Estimates for ideal, clean interfaces

film of CrB-type nickel monoboride (110) on tetragonal strontium orthotitanate (001) by ML-r2SCAN+rVV10 (remark: this method failed a lab check: work of separation) → work of separation 1.66 J/m²
Fm-3m VN(100) on R-3 Mo3Te4(01-12) by ML-r2SCAN+rVV10 → work of separation 0.59 J/m²
film of orthorhombic copper germanium telluride (010) on cubic indium arsenide (110) by ML-r2SCAN+rVV10 (remark: this method failed a lab check: work of separation) → work of separation 1.01 J/m²
P6/mmm CoSn(10-10) on Cmcm CrB(010) by ML-r2SCAN+rVV10 → work of separation 3.55 J/m²
Cmcm NaAlF4(010) on Immm K2PtS2(001) by ML-r2SCAN+rVV10 → work of separation 0.36 J/m²
P213 CoSi(100) on Cmcm AgCuS(010) by ML-r2SCAN+rVV10 (remark: this method failed a lab check: work of separation) → work of separation 1.68 J/m²
film of cubic niobium monoxide (100) on cubic lithium sulfide (110) by ML-r2SCAN+rVV10 (remark: this method failed a lab check: work of separation) → work of separation 1.02 J/m²
film of cubic iron (110) on hexagonal carbon (0001) by ML-r2SCAN+rVV10 → work of separation 0.81 J/m²